Estimates from a network trained on simulations for known or invented materials

ML-r2SCAN+rVV10 with HSE06 band edges gives Al₂O₃(100) [C2/m] on RhF₃(011̄2) [R3̄c] a valence band offset ΔEv (positive if lower in RhF₃) of 0.2 eV.
ML-r2SCAN+rVV10 with HSE06 band edges gives Pbcn AlTaO4(010) on Pbam Bi2Al4O9(100) a valence band offset ΔEv (positive if lower in Bi₂Al₄O₉) of -1.2 eV.